Machine-learning estimates, not calculations

Pbcn FeAl3Si2(100) on Im-3m Mo(110); ML-estimated r2SCAN+rVV10; ideal work of separation: 3.84 J/m²
Fm-3m VH2 (111)/P-421c Pd4Se (110) interface; ML-estimated r2SCAN+rVV10; ideal work of separation: 2.77 J/m²
Pt3Sn(111) on Si2N2O(110) (sinoite structure); ML-estimated r2SCAN+rVV10 (remark: this method failed its lab check); ideal work of separation: 1.92 J/m²
Fm-3m Co2FeAl(110) on Pnma YScO3(100); ML-estimated r2SCAN+rVV10 (remark: this method failed a lab check: work of separation); ideal work of separation: 1.39 J/m²
Pt (111)/Sr-terminated SrHfO3 (010); ML-estimated r2SCAN+rVV10 (remark: this method failed a lab check: a work of adhesion's change between two substrates); ideal work of separation: 1.18 J/m²
Fm-3m Ni (111)/I41/a CaZnF4 (112) interface; ML-estimated r2SCAN+rVV10 (remark: this method failed a lab check: work of separation); ideal work of separation: 0.93 J/m²
P63/mmc AlTi4N3(0001) on P3121 BaZnO2(0001); ML-estimated r2SCAN+rVV10 (remark: this method failed a lab check: work of separation); ideal work of separation: 1.8 J/m²
I4/mmm Pa (101)/Pm-3m VIr3 (111) interface; ML-estimated r2SCAN+rVV10; ideal work of separation: 5.28 J/m²
P-6m2 GaSe (0001)/R-3m YOF (0001) interface; ML-estimated r2SCAN+rVV10; ideal work of separation: 0.35 J/m²
P-31m CdAs2O6 (10-12)/Fm-3m CaO (100) interface; ML-estimated r2SCAN+rVV10; ideal work of separation: 1.07 J/m²
Cmcm BaPd (010)/I41md NbAs (101) interface; ML-estimated r2SCAN+rVV10; ideal work of separation: 1.67 J/m²
Pm-3m ErMg (110)/Fd-3m LaRh2 (110) interface; ML-estimated r2SCAN+rVV10; ideal work of separation: 3.18 J/m²
P4/mmm NbRu (111)/I4/mmm ZrH2 (101) interface; ML-estimated r2SCAN+rVV10; ideal work of separation: 3.17 J/m²
R-3m AgScO2 (0001)/Cmc21 Si2N2O (100) interface; ML-estimated r2SCAN+rVV10; ideal work of separation: 1.41 J/m²
P63/mmc V2GaC(10-10) on Immm Sr2PdO3(001); ML-estimated r2SCAN+rVV10 (remark: this method failed a lab check: work of separation); ideal work of separation: 1 J/m²
R-3m Ca2Pt3O8(0001) on Fd-3m MgRh2O4(111); ML-estimated r2SCAN+rVV10; ideal work of separation: 2.53 J/m²